Predictions of a model fitted to DFT for materials that may not exist (not calculations).

Compound  Method  Remark  Electron barrier [eV]
cubic MgPd(111)/monoclinic Te$_{2}$O$_{5}$(001)  ML-r2SCAN+rVV10 with HSE06 band edges  this method failed a lab check  0.43